Surrogate-model predictions

Crystal & Symmetry & System & Theory & Remark & Result \\
\hline
polar orthorhombic HfO2 & - & complex of lithium at a hafnium site and a hafnium atom at an interstitial site & ML-HSE06 & - & binding energy (positive if they attract) (between neutral defects) 11.92 eV \\
zinc-blende CdTe & - & nearest-neighbor pair of chlorine in place of one tellurium atom and bromine substituting for tellurium & surrogate HSE06 & - & complex binding energy with E_F at the conduction band's bottom 0.1 eV \\
cubic ZnS & - & C on S's site next to a vacancy of Zn & estimated HSE06 & shallow levels aren't counted & transition level above valence band (0/-2) 1.78 eV \\
diamond-cubic Ge & Fd-3m & Fe_i defect immediately neighbouring a single N interstitial & ML-estimated HSE06 & - & binding energy for all-neutral constituents 1.15 eV \\
wurtzite GaN & - & single C atom replacing N directly beside a single N interstitial & surrogate HSE06 & - & complex binding energy with E_F at the valence band's top 3.4 eV \\
silicon & - & complex of Cl at an interstitial site and the Mn_i defect at nearest-neighbour separation & surrogate HSE06 & - & binding energy in the neutral charge state 1.31 eV \\
hexagonal La2O3 & - & interstitial H beside a Mg atom occupying a La site & surrogate HSE06 & shallow levels aren't counted & 0/-2 level relative to the VBM 3.65 eV \\
CoSi2 & - & Ca on the Co site paired with a Co vacancy, fluorite-type & estimated r2SCAN & - & energy barrier for diffusion (excluding formation) 2.79 eV \\
antiferrodistortive SrTiO3 & - & Be_Sr-Na_Sr pair & ML-HSE06 & shallow levels aren't counted & transition level above valence band (+1/0) 0.42 eV \\
α-Al2O3 & - & nearest-neighbor pair of a H interstitial and Cu at an Al site & ML-predicted HSE06 & shallow levels aren't counted & location of ε(0/-1) above the valence band edge 3.26 eV \\
ZnO & - & Mn_int in charge state +4, wurtzite & surrogate r2SCAN & - & migration energy 1.29 eV \\
HfSiO4 & I41/amd & B on Si's site next to W on Si's site & ML-predicted HSE06 & - & charge-neutral pair binding energy 3.48 eV \\